# Estimates from a network trained on simulations for known or invented materials

According to ML-r²SCAN, Al₂Zn₂MgBa [P3̄m1] has a net moment of 0.001 μB/atom.
At the ML-r2SCAN+rVV10 level, Y₂BaS₄ [C2/m] shows a net moment of 0.000 μB/atom.
At the ML-r²SCAN level, Ga₃YN₄ [P3m1] shows a net moment of 0.000 μB/atom.
According to ML-r²SCAN, Gd₂SrF₈ [C2/m] has a net moment of 0.750 μB/atom.